Estimated by a model fitted to DFT

Formula & System & Method & Remark & Result \\
\hline
cubic BAs & Si_B-Te_As complex & ML-HSE06 & shallow levels aren't counted & +2/0 thermodynamic level (from VBM) 1.55 eV \\
wurtzite AlN & nearest-neighbour configuration of one Fe atom in an interstitial position and the S_N substitutional defect & surrogate HSE06 & shallow levels aren't counted & position of the +2/+1 level above the VBM 2.61 eV \\